Approximate values from a learned model for known or invented materials:

| Formula | Symmetry | System | Method | Remark | Result |
|---|---|---|---|---|---|
| amorphous Se41Ge31Ti18Nb10 oxide | - | - | ML-r2SCAN+rVV10 | a learned potential made the glass | density ρ 4.07 g/cm³ |
| RbLi2Ag3As2 | R-3m | (0001)-oriented surface | ML-r2SCAN+rVV10 | - | ionization potential (IP) 2.04 eV |